Values estimated by a neural network for materials that may not exist (not simulated directly):

Calculations on the Ru(0001)–1L-WSSe (S side down) interface with ML-r²SCAN+rVV10 yield an unrelaxed separation energy per unit area of 1.46 J/m^2.

With ML-DFT-HSE06, we obtain for rhombohedral Cs3Rh2O6 (R-3) a predicted E_gap of 0.96 eV.

With ML-r²SCAN with HSE06 band edges, we obtain for a Si atom occupying a P lattice site in monoclinic SrP2 (P2_1/c) (optimal growth conditions for forming the defect) (remark: further charges may be stable) a formation energy (E_F = E_g/2) of 1.53 eV.

With ML-DFT-HSE06, we obtain for the (100) monoclinic Fe2WO6 surface (P2/c) (from the bulk band edges) a VBM depth below vacuum of 8.76 eV.

Calculations on a-Si23.8Y13.4O52.7N10 with an ML model of a learned potential yield a density (d) of 3.53 g/cm³.

Calculations on ScSe (P63/mmc) with ML-r²SCAN, from the Fermi surface yield a mean plasma frequency of 3.10 eV.

Calculations on the (100) orthorhombic MnPd6Cu5 surface (Cmmm) with ML-DFT-PBEsol yield an E_surf of 1.85 J/m^2.

With ML-r²SCAN with HSE06's shift, we obtain for a-Si31.6Nb5.1O38N25.3 (remark: a learned potential made the glass; this method failed a lab check) a predicted Tauc bandgap E_g of 3.55 eV.

Calculations on CaMg2Bi2(0001) (P-3m1) covered by TiRu(110) (Pm-3m) with ML-r²SCAN+rVV10 (remark: this method failed a lab check) yield an interfacial work of separation of 1.95 J/m^2.

Calculations on the (100) cubic Ge5Te8 surface (F-43m) with ML-r²SCAN+rVV10 yield a work function Φ of 4.87 eV.

Calculations on monoclinic Na2CeVF8 (P2/m) with ML-r²SCAN+U yield a m_e* of 15.0 m_0.

With ML-DFT-r2SCAN, we obtain for iron-boron-phosphorus metallic glass (84 at.% Fe, 10 at.% B and 6 at.% P) (remark: a learned potential made the glass) a per-atom formation energy of 0.02 eV per atom.

Calculations on CaRh5 (P6/mmm) with ML-DFT-r2SCAN yield a heat of formation of -0.16 eV per atom.

With ML-DFT-r2SCAN, we obtain for trigonal ordered Sr0.5Ca0.5ZnSn (P-3m1) a bulk modulus of 44.7 GPa.

With ML-DFT-r2SCAN, we obtain for the (01-12) surface of Ba3ZnTaNbO9 (P3m1) an E_surf of 0.99 J/m^2.

Calculations on a neutral Ta vacancy in TaNiGa (F-43m) (Ta-rich) with ML-DFT-r2SCAN yield a defect formation energy of 4.29 eV.

Calculations on a La atom occupying an Ag lattice site in orthorhombic Ag2HgSiS4 (Pmn2_1) with an ML model of the study of a defect (r²SCAN, against HSE06's band edges) (remark: further charges may be stable) yield a formation energy of the defect with the Fermi level at mid-gap, under growth conditions that favour it of 1.52 eV.

With ML-r²SCAN with HSE06 band edges, we obtain for interstitial O in In2MoO5 (C2/c) (in the growth that favours it most) (remark: further charges may be stable) a formation energy (E_F = E_g/2) of 1.95 eV.

Calculations on Ag and Rh on each other's sites in Zr5Rh4Ag (P4/mmm) (charge: 0) with ML-DFT-r2SCAN yield an energy cost of swapping two nearby atoms of -0.06 eV.

Calculations on a-Nb-Ti-Si-Ba-O (cation ratio Nb:Ti:Si:Ba = 51:20:17:12) with ML-DFT-r2SCAN (remark: a learned potential made the glass) yield a DC dielectric constant of 18.3.

Calculations on hexagonal NaCaAs (P-62m) with ML-DFT-r2SCAN yield a bulk modulus of 42.0 GPa.

Calculations on the interface of InSb0.5As0.5 with InSb0.375P0.625 on a (110) CdSe0.6875Te0.3125 substrate with ML-HSE06 + spin-orbit coupling (remark: this method failed a lab check) yield a VBM of InAs0.5Sb0.5 relative to InP0.625Sb0.375 of 0.22 eV.

Calculations on the Bi(0001)–1L-Sb2Te3 interface with ML-r²SCAN+rVV10 yield an unrelaxed separation energy per unit area of 0.34 J/m^2.

With ML-r²SCAN+rVV10, we obtain for tetragonal C4H6FN3Zn (I-42d) (remark: without LO-TO splitting) a highest-frequency Γ mode without LO–TO splitting of 3206 1/cm.